Learned estimates of DFT results for known or invented materials (not simulated directly)

PrAlO3(01-12) [R-3c] on CaHBr(001) [P4/nmm] was studied in ML-r2SCAN+rVV10 (remark: this method failed a lab check), where its separation work equals 0.4 J m⁻².

monoclinic LaBi3 (P21/m) was studied in ML-PBEsol + spin-orbit coupling, where its intrinsic resistivity at 300 K equals 85 μΩ-cm.

rhombohedral Ta12Pt2Rh4Au3 (R-3m) was studied in ML-r2SCAN, from the Fermi surface, where its directionally averaged Drude plasma energy equals 2.7 eV.

tetragonal MnAlCl4 (P-42c) was studied in ML-HSE, where its optical permittivity ε_opt equals 2.8.

Within ML-r2SCAN+rVV10, a ZrN(100) contact to monolayer PdSe2 is found to have an unrelaxed W_sep of 3.0 J m⁻².

O vacancy hopping in cubic Lu2Zr2O7 (Fd-3m) (ion charge: -2, path: the easiest) was studied in ML-HSE06 on a learned potential's paths, where its migration energy ΔE_m equals 0.6 eV.

amorphous Si0.41Sb0.13Se0.46 was studied in ML-r2SCAN+D3 (remark: a learned potential made the glass), where its formation energy equals -0.2 eV atom⁻¹.

TiAl on 4H-SiC(000-1) was studied in ML-r2SCAN with HSE06 band edges (remark: this method failed a lab check), where its Schottky barrier to the conduction band equals 0.9 eV.